# Properties predicted by machine learning (not simulated directly)

When La2I5Br7Cl7 (Cm) is calculated with ML-r²SCAN+rVV10, the effective mass of holes is 5.2 mₑ.
We ran ML-r²SCAN+rVV10 on C10H16N6S (P-1) and found that its effective mass of holes is 8.7 mₑ.
We ran ML-r2SCAN on triclinic K5O8Rb5Sc2 (P-1) and found that its effective mass of holes is 15.2 mₑ.
We ran ML-r2SCAN on monoclinic GaIr2S6Sb (P21/m) and found that its effective mass of holes is 1.07 mₑ.
When trigonal CdH6K2V (P-3m1) is calculated with ML-r2SCAN, the effective mass of holes is 15.3 mₑ.
We ran ML-r2SCAN on K2GeO3 (Cmcm) and found that its effective mass of holes is 3.8 mₑ.
When triclinic BaN3Re (P1) is calculated with ML-r2SCAN, the effective mass of holes is 3.7 mₑ.
We ran ML-r²SCAN+rVV10 on monoclinic Br4F4IrTh (P21/c) and found that its effective mass of holes is 4.2 mₑ.
When trigonal CsGaHP (P3m1) is calculated with ML-r2SCAN, the effective mass of holes is 0.83 mₑ.
We ran ML-r²SCAN+rVV10 on C6H5RbF4O2S (P21/c) and found that its effective mass of holes is 11.8 mₑ.
We ran ML-r²SCAN+U+rVV10 on monoclinic Br4F2Rb2W (C2/m) and found that its effective mass of holes is 6.2 mₑ.
When triclinic C10H8InF2N2 (P-1) is calculated with ML-r²SCAN+rVV10, the effective mass of holes is 5.6 mₑ.
We ran ML-r²SCAN+U+rVV10 on triclinic F6FeScSn (P1) and found that its effective mass of holes is 23.3 mₑ.
When monoclinic Am6Ga11NbO28 (C2) is calculated with ML-r2SCAN, the effective mass of holes is 30.1 mₑ.
We ran ML-r2SCAN on hexagonal GaKO2 (P63/mmc) and found that its effective mass of holes is 2.91 mₑ.
When orthorhombic BaCu4S3 (Pnma) is calculated with ML-r2SCAN, the effective mass of holes is 0.72 mₑ.